crystal  space group  functional  bulk modulus [GPa]
CaScHf2OTe3  P4/nmm  ML-DFT-PBEsol  65
Ga27P26N  P2/c  ML-DFT-r2SCAN  87
C$_{15}$H$_{15}$BrO$_{3}$  P2$_{1}$  ML-r2SCAN+rVV10  11.4
Ba$_{3}$Mg$_{3}$ZnAu$_{2}$  P$\bar{6}$2m  ML-DFT-r2SCAN  31.6
LiSrGaP$_{2}$  P3m1  ML-DFT-r2SCAN  56
AgGaGeSe$_{4}$  I$\bar{4}$  ML-r2SCAN+rVV10  38.0
CaY$_{2}$O$_{2}$  I4/mmm  ML-r2SCAN+rVV10  41.2
carrollite (copper cobalt sulfide)  -  ML-DFT-r2SCAN  124